A fitted model's guesses for possibly hypothetical materials (not first-principles results).

NbOCl2 homobilayer by ML-r2SCAN+rVV10 (remark: this method failed a lab check) => work of separation 0.218 J/m²
Nb3WSe8 homobilayer by ML-r2SCAN+rVV10 (remark: this method failed a lab check) => work of separation 0.371 J/m²
FePS3 homobilayer by ML-r2SCAN+rVV10 (remark: this method failed a lab check) => work of separation 0.269 J/m²
bilayer Bi2Se3 by ML-r2SCAN+rVV10 (remark: this method failed a lab check) => work of separation 0.287 J/m²
Nb2PdSe6 homobilayer by ML-r2SCAN+rVV10 (remark: this method failed a lab check) => work of separation 0.355 J/m²
Nb3SiSe6 homobilayer by ML-r2SCAN+rVV10 (remark: this method failed a lab check) => work of separation 0.360 J/m²
CrGeSe3 homobilayer by ML-r2SCAN+rVV10 (remark: this method failed a lab check) => work of separation 0.286 J/m²
Ti5P2Te4 homobilayer by ML-r2SCAN+rVV10 (remark: this method failed a lab check) => work of separation 0.379 J/m²
VB2Te6 homobilayer by ML-r2SCAN+rVV10 (remark: this method failed a lab check) => work of separation 0.335 J/m²
Pd3Sn2Se2 homobilayer by ML-r2SCAN+rVV10 (remark: this method failed a lab check) => work of separation 0.542 J/m²
bilayer Pd2SbSe2 by ML-r2SCAN+rVV10 (remark: this method failed a lab check) => work of separation 0.573 J/m²
bilayer PdO(OH)2 by ML-r2SCAN+rVV10 (remark: this method failed a lab check) => work of separation 0.779 J/m²
PbF4 homobilayer by ML-r2SCAN+rVV10 (remark: this method failed a lab check) => work of separation 0.437 J/m²
Fe3Te4 homobilayer by ML-r2SCAN+rVV10 (remark: this method failed a lab check) => work of separation 0.386 J/m²
Ta2GeSe4 homobilayer by ML-r2SCAN+rVV10 (remark: this method failed a lab check) => work of separation 0.345 J/m²
bilayer Ta2CS2 by ML-r2SCAN+rVV10 (remark: this method failed a lab check) => work of separation 0.385 J/m²
Mg3Ge4O10(OH)2 homobilayer by ML-r2SCAN+rVV10 (remark: this method failed a lab check) => work of separation 0.316 J/m²
FeAsS3 homobilayer by ML-r2SCAN+rVV10 (remark: this method failed a lab check) => work of separation 0.290 J/m²
bilayer NbTe2 by ML-r2SCAN+rVV10 (remark: this method failed a lab check) => work of separation 0.452 J/m²
bilayer Mo2Te by ML-r2SCAN+rVV10 (remark: this method failed a lab check) => work of separation 0.403 J/m²
Ca3Fe2O5I2 homobilayer by ML-r2SCAN+rVV10 (remark: this method failed a lab check) => work of separation 0.282 J/m²
NiI2 homobilayer by ML-r2SCAN+rVV10 (remark: this method failed a lab check) => work of separation 0.228 J/m²
Bi2TeSe2 homobilayer by ML-r2SCAN+rVV10 (remark: this method failed a lab check) => work of separation 0.291 J/m²
GaGeSe homobilayer by ML-r2SCAN+rVV10 (remark: this method failed a lab check) => work of separation 0.251 J/m²